Calculated results with some random noise added

## 4H-SiC [P63mc], S on C's site next to S on C's site
approximate HSE06 results
defect-pair binding energy for S_C(0) + S_C(+1) → S_C–S_C(+1): -0.36 eV

## wurtzite GaN, C_Ga-Mn_Ga complex
approximate HSE06 results
complex binding energy for total charge +3: -0.12 eV